Approximate values: calculated results with some random noise added.

For the energy relative to the main interface site (in place of Si, in the second atomic layer of Si0.5Ge0.5) for the Si₀.₅Ge₀.₅/Ge(001) heterojunction with an interfacial Ge or Si atom replaced by As (1.55×10¹⁴ per cm²) (remark: the alloy is an ordered stand-in), the approximate DFT-r2SCAN value is 0.07 eV.
If approximate r2SCAN+rVV10 with HSE06 band edges is used for monolayer HfS₂ stacked on monolayer BiTeI (remark: this method failed a lab check: barrier for holes), the resulting hole barrier from the lower sheet into the upper is about 0.8 eV.
For a lanthanum substitutional on hafnium next to an yttrium substitutional on hafnium in polar orthorhombic HfO₂ (Pca2₁, orthorhombic), approximate DFT-HSE06 gives the metastable transition level above valence band (-1/-2) as 0.8 eV.
If approximate DFT-r2SCAN is used for vacancy-mediated zirconium diffusion on the aluminum sublattice in Al, the resulting activation energy of diffusion is about 1.73 eV.
For the InAs/Ga₀.₄₃₇₅In₀.₅₆₂₅As interface on InP(001), we find the approximate HSE06 with spin–orbit coupling electron barrier from the first layer into the second to be -0.10 eV.
Evaluating the hole barrier from the lower sheet into the upper for monolayer PtTeS stacked on monolayer W₀.₂₅Mo₀.₇₅Se₂ (remark: this method failed a lab check: barrier for holes) with approximate r2SCAN+rVV10 with HSE06 band edges gives about 0.8 eV.
In approximate DFT-r2SCAN, the segregation energy (from the interior of Si0.75Ge0.25) associated with an interfacial Pb_Ge or Pb_Si defect in the Si₀.₇₅Ge₀.₂₅/Si(001) heterostructure (1.69×10¹⁴ per cm²) (remark: the alloy is an ordered stand-in) is about 0.0 eV.
